Calculated results with some random noise added

crystal & symmetry & case & method & remark & result \\
\hline
HfO2 & Pca21 & Sc on Hf's site next to interstitial H & approximate HSE06 & - & transition level above valence band (+1/0) 0.39 eV \\
tetragonal tin(II) oxide & - & potassium at the tin position neighboring an interstitial hydrogen atom & approximate HSE06 & - & binding energy (positive if they attract) (K_Sn(-1) + H_i(+1) → K_Sn–H_i(0)) 1.34 eV \\
c-elemental silicon & - & gold at a substitutional site neighboring boron at a substitutional site & approximate HSE06 & - & transition level above valence band (+1/0) -0.18 eV \\
ordered Hf$_{0.5}$Zr$_{0.5}$O$_2$ & Pc & hafnium–oxygen divacancy, ordered alloy structure & approximate HSE06 & the host may rearrange around v_Hf–v_O(+2); a lower state of v_Hf–v_O(+2) may be missing; the host may rearrange around v_Hf–v_O(+1) & transition level below conduction band (+2/+1) 4.37 eV \\
α-quartz silicon(IV) oxide & - & migration of the iron interstitial, q = +1, unpaired electrons: 3 & approximate r²SCAN & - & migration barrier (along [0 0 1]) 0.36 eV \\
sapphire (aluminum(III) oxide) & - & gallium at the aluminum position neighboring zinc at the aluminum position & approximate HSE06 & - & binding energy (positive if they attract) (between neutral defects) 0.17 eV \\
garnet Y$_3$Al$_5$O$_{12}$ & - & migration of the nitrogen interstitial, q = +3 & approximate r²SCAN & - & migration barrier (in all three dimensions) 1.37 eV \\
bixbyite diindium trioxide & - & carbon at the oxygen position neighboring hafnium at the indium position & approximate HSE06 & C_O–Hf_In(+7) may not be converged; the host may rearrange around C_O–Hf_In(+5); C_O–Hf_In(+5) may not be converged & transition level above valence band (+7/+5) 1.58 eV \\